{"compound": "amorphous Si38Sr24Mg20La18 oxide", "method": "ML-HSE06 hybrid DFT", "remark": "a learned potential made the glass", "estimated gap with tail states [eV]": 5.4}
{"compound": "Ag2Rh12P7", "space_group": "P-6", "method": "ML-r2SCAN meta-GGA", "shear modulus [GPa]": 60}
{"compound": "Pd5Pt2Au2", "space_group": "P-1", "method": "ML-r2SCAN meta-GGA", "energy of formation [eV per atom]": 0.0}
{"compound": "glassy Fe37B37Co26", "method": "ML-r2SCAN meta-GGA", "remark": "a learned potential made the glass; the modulus is about 15% above a fully relaxed glass's", "Young's modulus [GPa]": 219}
{"compound": "tetragonal ThTaTi5C4", "space_group": "No. 79", "method": "ML-r2SCAN meta-GGA", "plasma frequency [eV]": 2.8}
{"compound": "trigonal NiNpCl6", "space_group": "No. 162", "method": "ML-r²SCAN+U+rVV10", "hole mass [m_e]": 12}
{"compound": "amorphous SiO2/HfO2 with an oxide layer of 75% Rb and 25% Ca", "method": "ML-r2SCAN meta-GGA", "remark": "a learned potential made the glass; this method failed a lab check; the HfO2 is largely crystalline", "threshold shift [V]": -1.92}
{"compound": "triclinic KFe(NO3)(PO4)", "space_group": "No. 2", "system": "(010) surface plane, from the bulk band edges", "method": "ML-r²SCAN+U", "ionization potential [eV]": 6.6}
{"compound": "orthorhombic InGaCl4", "space_group": "No. 62", "method": "ML-r²SCAN+rVV10", "mean electron mass [electron masses]": 1.0}
{"compound": "orthorhombic Gd2DyY6HS13", "space_group": "No. 25", "method": "ML-r²SCAN+rVV10", "bulk modulus [GPa]": 80}
{"compound": "orthorhombic Sc2Te3", "space_group": "No. 70", "system": "Zn replacing Sc (ZnSc), in the growth that favours it most", "method": "ML-r²SCAN+rVV10 with HSE06 band edges", "remark": "further charges may be stable", "formation energy with Fermi level in mid gap [eV]": 0.7}
{"compound": "crystalline Sc gate electrode on a-Al2O3", "method": "ML-r2SCAN meta-GGA", "remark": "a learned potential made the glass; this method failed a lab check", "effective work function [eV]": 3.4}
{"compound": "Co(0001)/baddeleyite-type HfO2(−111) interface", "method": "ML-r²SCAN+rVV10", "remark": "this method failed a lab check", "work of separation [J/m²]": 1.4}
{"compound": "R-3m NaInS2(10-14) deposited on P-4m2 AlGaAs2(100) [zincblende (110)]", "method": "ML-r²SCAN+rVV10 with HSE06 band edges", "valence offset (film less substrate) [eV]": -2.0}
{"compound": "AlN(10-10)–MgRh interface", "method": "ML-r²SCAN with HSE06 band edges", "remark": "this method failed a lab check", "electron barrier [eV]": 3.0}
{"compound": "Sr2RhCu3", "space_group": "P3m1", "method": "ML-r2SCAN meta-GGA", "energy of formation [eV per atom]": -0.1}